These calculated values have been blurred a little, so none is exact

monoclinic ZrO2, complex of Nb substituting for Zr and a vacant Zr site at nearest-neighbour separation | approximate HSE06 (remark: the host may rearrange around Nb_Zr–v_Zr(0)) | 0/-3 level relative to the VBM 1.55 eV
Hf0.5Zr0.5O2 in hafnia's polar orthorhombic form, with Hf and Zr in alternate (001) planes, N on O's site next to a vacancy of O | approximate HSE06 (remark: a level of N_O–v_O may be missing) | position of the -1/-2 level above the VBM 5.71 eV
monoclinic HfO2, S_O-S_O pair | approximate HSE06 (remark: a level of S_O–S_O may be missing) | transition level above valence band (+2/0) 2.34 eV
4H-SiC, Mg at a site normally held by Si directly beside the Mg_Si substitutional defect | approximate HSE06 (remark: Mg_Si–Mg_Si can rearrange into a lower defect) | transition level above valence band (-1/-2) 0.74 eV
β-Si3N4 (P63/m), substitutional Ti on the Si sublattice beside a Mg_Si substitution | approximate HSE06 | ε(-1/-2) − E_V 1.4 eV
θ-Al2O3, N at an O site | approximate HSE06 | location of ε(+3/+2) above the valence band edge 0.45 eV
bixbyite In2O3 (Ia-3), Al on In's site next to Mo on In's site | approximate HSE06 | ε(+3/+2) referenced to the valence band edge 2.14 eV